Estimates for ideal, clean interfaces

ML-r2SCAN+rVV10 gives Fm-3m Cu(111) on F-43m ZrCoBi(110) (remark: this method failed a lab check: work of separation) a work of separation of 2.5 J/m².

ML-r2SCAN+rVV10 predicts that the Fm-3m LaBi (100)/P4_2/mnm MgTa2O6 (100) interface (remark: this method failed a lab check: work of separation) has a work of separation of 1.1 J/m².

ML-r2SCAN+rVV10 gives W2C (111) with a Pt (001) overlayer (remark: this method has passed no lab check, and failed one on pairs that react) a work of separation of 4.5 J/m².

ML-r2SCAN+rVV10 gives the Pm-3m LaSn3 (100)/P6_3/mmc Dy (10-10) interface a work of separation of 2.2 J/m².

ML-r2SCAN+rVV10 gives the P6_3/mmc BaAgSb (0001)/C2/c Nb2O5 (100) interface a work of separation of 0.8 J/m².

ML-r2SCAN+rVV10 predicts that the Pm-3m SrHg (100)/Pa-3 RuS2 (100) interface (remark: this method failed a lab check: work of separation) has a work of separation of 1.8 J/m².

ML-r2SCAN+rVV10 predicts that the I4/mmm MoSi2 (101)/I4_1md NbAs (001) interface has a work of separation of 4 J/m².

ML-r2SCAN+rVV10 gives Im-3m Fe(100) on I41md NbAs(103) a work of separation of 3.3 J/m².

ML-r2SCAN+rVV10 gives the Pm-3m ScPt (111)/Pn-3m SiC2N4 (111) interface (remark: this method failed a lab check: work of separation) a work of separation of 1.8 J/m².

ML-r2SCAN+rVV10 gives the Pm-3m TbZn (100)/Pbcn CaNb2O6 (010) interface (remark: this method failed a lab check: work of separation) a work of separation of 2.4 J/m².

ML-r2SCAN+rVV10 predicts that the Fm-3m ThSe (100)/P6_3/mmc V2AlC (10-10) interface has a work of separation of 1.6 J/m².

ML-r2SCAN+rVV10 gives the P6_3/mmc Cr2AlC (0001)/P4/mmm MnPt (110) interface a work of separation of 4.8 J/m².